Estimated by a model fitted to DFT

| formula | symmetry | system | method | binding energy (positive if they attract) (Fermi level at the conduction band's bottom) [eV] |
|---|---|---|---|---|
| monoclinic HfO2 | P21/c | La on Hf's site next to interstitial Fe | surrogate HSE06 | 0.06 |